Calculated results with some random noise added

At the approximate r²SCAN level, nickel hopping between interstitial positions in zinc blende BN (q=0) shows a 3D migration barrier of 1.6 eV. At the approximate HSE level, a vacancy on the oxygen sublattice next to a substitutional gallium impurity at the hafnium site (V_O–Ga_Hf) in monoclinic ZrHfO4 (Pc, no. 7) (an ordered alloy) shows a (2−/3−) defect level below the bottom of the conduction band of 0.07 eV.